Machine-learning estimates, not calculations

A-type La2O3, B on La's site next to interstitial H by estimated HSE06 (remark: shallow levels aren't counted) → +1/-1 ionization level above the VBM 3.36 eV